Read every value below as a machine-learned estimate of what the stated method would give, not as a calculation or measurement. Some random noise has been added.

Next is a vacant site bordered by one Be in substitutional positions in Si with Hf at an interstitial site attached (remark: all defects neutral), where ML-estimated HSE06 puts the binding energy of the added interstitial at 3.9 eV.
In ML-estimated HSE06, the defect binding energy (pair and separate parts all uncharged, positive means bound) associated with a defect pair in Si with the Al_i defect next to interstitial Mn is 1.1 eV.
ML-estimated HSE06 predicts the interstitial binding energy (relative to the existing neutral cluster and a distant neutral interstitial, positive if bound) for the Fe_i defect bound to a dopant-vacancy complex of composition S4V in germanium to be 1.4 eV.
Within ML-estimated HSE06, the neutral-pair binding energy for silicon containing As occupying one Si site and a single Mn interstitial as nearest neighbours comes to 0.40 eV.
Note that the ML-estimated HSE06 total binding energy (energy released on assembling the neutral cluster from isolated neutral defects) for a dopant-vacancy complex of composition Se3BiV in Si is 9.60 eV.
The ML-estimated HSE06 result for the defect-pair binding energy of Mn substituting for Si and an interstitial Pd atom side by side in SiGe, ordered as zinc blende (the real alloy is random) (remark: all defects neutral) is 1.7 eV.
ML-estimated HSE06 neutral-pair binding energy for the Zr-on-Ge substitution adjacent to Y substituting for Si in SiGe, ordered as zinc blende (the real alloy is random): about 2.8 eV.
Method: ML-estimated HSE06; property: attachment energy (one extra neutral interstitial joining a neutral cluster, positive if bound); structure: Ge containing an extra Cl atom between lattice sites attached to the vacancy-centred Te3V cluster; value: 2.42 eV.
If you need the interstitial detachment energy (cost of moving the added interstitial far from the cluster, all species neutral) for a cluster of two Ge substituted next to a vacancy in silicon after capturing B at an interstitial site, ML-estimated HSE06 gives 7.12 eV.
At the ML-estimated HSE06 level, the defect-defect binding energy for the Sn_Ge substitutional defect as a nearest neighbour of one Fe atom in an interstitial position in germanium (remark: all defects neutral) is 0.43 eV.
The entry for a single Sr atom replacing Ge immediately neighbouring interstitial S in SiGe (F-43m) (remark: all defects neutral) records the ML-estimated HSE06 pairwise binding energy as 2.06 eV.
In the case of W at a site normally held by Ge next to Li occupying one Ge site in SiGe, ordered as zinc blende (the real alloy is random) (remark: all defects neutral), the pairwise binding energy from ML-estimated HSE06 is 0.9 eV.
The defect-pair binding energy (all species neutral, positive for attraction) obtained with ML-estimated HSE06 for the nearest-neighbour pair of the F-on-Ge substitution and Ba on the Ge sublattice in SiGe, ordered as zinc blende (the real alloy is random) is about 3.0 eV.
Here the total binding energy (energy released on assembling the neutral cluster from isolated neutral defects) for the AlBi3V complex in Si (Fd-3m) is given by ML-estimated HSE06 as 6.55 eV.
